Estimates, from a fitted model

ML-estimated thermal conductivity [W/(m K)]
Cd0.06Zn0.94GeAs2, 7.1
Rb3Bi2I6Cl3, 0.24
LaP2Pd2S4, 1.9
Sr3.88Cd0.12ErB3O10, 1.5
rhodium telluride (Rh3Te) [Imm2, no. 44], 14
LiCd2InS4 [I-42m], 4.5
Na2Se2N, 1.4
BaYb3Ag4PS10, 0.59
CsZn2Cl4Br, 0.60
niobium lead oxide (Nb4PbO11) [R3, no. 146], 1.6
ScSbO, 18
magnesium barium fluoride (Mg0.65Ba0.35F2), 2.5
potassium calcium samarium chloride (K3Ca3SmCl12), 0.9
strontium gallium antimonide (SrGa2Sb2), 3.2
TmIrS2O, 4.4
Ca3Pr3Ho3WO15, 1.5
Li0.73Ag0.27InSe2, 1.8
zirconium titanium cobalt antimonide (Zr0.8Ti0.2CoSb) [F-43m, no. 216], 12
AsGeO3, 4.9
thallium cobalt oxide (TlCoO3), 5.2
lithium silver oxide (LiAgO), 2.9
AlAs0.4Sb0.6, 22
KBiTe2, 0.78
Pd0.6Ni0.4PS, 4.9